Surrogate-model predictions

According to ML-estimated HSE06, the sulfur-hafnium pair (S_O–Hf_Al) in theta-alumina (#12) has a binding energy E_b for Hf_Al• + S_O•• -> (Hf_Al-S_O)••• (positive = bound) of -1.01 eV.
At the ML-predicted HSE06 level, the vacancy-iodine pair (Vac_C–I_C) in 4H-silicon carbide shows a binding energy E_b for I_C• + Vac_C′ -> (I_C-Vac_C)× (positive = bound) of 3.52 eV.
At the ML-estimated HSE06 level, the carbon-tin pair (Cᵢ–Sn_Ga) in β-gallium oxide (#12) shows a binding energy E_b for Sn_Ga• + Cᵢ• -> (Sn_Ga-Cᵢ)•• (positive = bound) of -0.55 eV.
At the ML-HSE06 level, the manganese-iron pair (Mn_Al–Fe_Al) in w-aluminum nitride shows a binding energy E_b for Fe_Al× + Mn_Al× -> (Fe_Al-Mn_Al)× (positive = bound) of 0.23 eV.